In place of calculations or measurements, all entries below give a machine-learned model's estimate of what the named method would yield. Some random noise has been added.

ML-predicted HSE06 hybrid DFT binding energy (positive if they attract) (between neutral defects) for a Cr interstitial defect adjacent to Si substituting for O in cubic Sc2O3 (Ia-3, #206): 3.9 eV.
For a system consisting of the Sb_Al-Ptᵢ associate in wurtzite aluminum nitride, the ML-predicted HSE06 hybrid DFT binding energy (positive if they attract) (between neutral defects) is 1.5 eV.
Result for Sb at a site normally held by W and a vacancy on the W sublattice on neighbouring sites in WS₂ monolayer, ML-predicted HSE06 hybrid DFT level, pair binding energy (neutral charge states, negative if unbound): about 1.5 eV.
The table lists the ML-predicted HSE06 hybrid DFT complex binding energy (neutral pair from neutral constituents, energy cost of separating the pair) for the (Sc_i + Mn_i) complex in C-type Sc2O3 as about -0.1 eV.
The ML-predicted HSE06 hybrid DFT prediction for the binding energy (neutral pair from neutral constituents, positive means attraction) of C on O's site next to Sn on Al's site in theta-Al2O3 (C2/m) is 3.4 eV.
What does ML-predicted HSE06 hybrid DFT give for the binding energy E_b (neutral defects, > 0 is attractive) of an interstitial Sc atom complexed with an interstitial vanadium atom in A-La2O3? 0.43 eV.
Density functional theory with ML-predicted HSE06 hybrid DFT puts the binding energy (positive if they attract) (between neutral defects) for a Li–Mo defect pair (Li(i)–Mo(Ge)) in α-quartz GeO2 at 3.3 eV.
Note on a complex of a selenium dopant on a tellurium site and interstitial chromium in ZnTe (#216): binding energy (positive if they attract) (between neutral defects) with ML-predicted HSE06 hybrid DFT is 0.3 eV.
Estimated complex binding energy (positive means attraction) for neutral pair from neutral constituents for the O vacancy complexed with O-site Si in quartz-type GeO<sub>2</sub> (ML-predicted HSE06 hybrid DFT): 2.8 eV.
Based on ML-predicted HSE06 hybrid DFT, the binding energy (positive if they attract) (between neutral defects) for the F_C–Al_i complex in 4H-carborundum is estimated at 2.6 eV.
